Estimates, from a fitted model

For each compound: ML-estimated band gap [eV]; ML-estimated Young modulus [GPa]; ML-estimated ΔH_f [eV/at.]; ML-estimated Debye temperature [kelvins]
Na1.02Ag0.98Ga2SnS6 is 2.55 38.7 -0.78 230
Mn(YTe2)2 is 1.25 46.3 -1.3 190
Zr0.78Ce0.22O2 is 3.60 208 -3.8 500
PdSn0.95Ge0.05Se is 0.46 94 -0.52 240
CsZnSeS4 is 2.55 26.1 -0.68 190
Cr0.015Pb0.985Te0.72Se0.28 is 0.28 61 -0.39 170
La24O41Y is 5.38 126 -3.7 360
O6RbScTe2 is 3.92 54 -2.0 260
Ce0.88Sm0.12O1.9 is 3.17 212 -3.8 450
LuMnNaO8Zr2 is 2.40 212 -3.2 500
AgBiS3Sr is 1.37 60 -1.0 220
Na1.6Cu0.4Si2Hg3S8 is 2.37 40.3 -0.68 200
NaCs2CeCl5.5F0.5 (space group Fm-3m) is 3.79 28.2 -2.6 190
Cs1.8K0.2NaVCl6 is 2.60 25.9 -2.0 190
Li2.94Na0.06ErN6O18 is 4.65 30.9 -1.0 300
GaLiS4Zn2 is 3.72 73 -1.1 350